Surrogate-model predictions

Ga (010)/TaN-terminated ε-TaN-type TaN (11−21) interface by ML-predicted r2SCAN+rVV10 (remark: this method has passed no lab check, and failed one on pairs that react) → separation work 2.3 J m-2
Cu3Al (001)/MgV2O6 (001) by ML-predicted r2SCAN+rVV10 (remark: this method failed a lab check: work of separation) → ideal work of separation (W_sep) 0.96 J m-2
V (110)/HfN (001) interface by ML-predicted r2SCAN+rVV10 (remark: this method has passed no lab check, and failed one on pairs that react) → separation work 3.63 J m-2
PtAl (111)/YGa2 (0001) by ML-predicted r2SCAN+rVV10 → ideal work of separation (W_sep) 4.07 J m-2
HfRu (110)/Tm (0001) by ML-predicted r2SCAN+rVV10 → ideal work of separation (W_sep) 3.44 J m-2
Fd-3m Ti2C(100) on P21/m ZrS3(001) by ML-predicted r2SCAN+rVV10 (remark: this method failed a lab check: work of separation) → ideal work of separation (W_sep) 3.02 J m-2
HfMo2 (110)/Zr2Se (100) by ML-predicted r2SCAN+rVV10 → ideal work of separation (W_sep) 2.7 J m-2
Sc(0001) on AlPO4(10−12) (berlinite structure) by ML-predicted r2SCAN+rVV10 (remark: this method failed a lab check: a work of adhesion's change between two substrates) → separation work 2.09 J m-2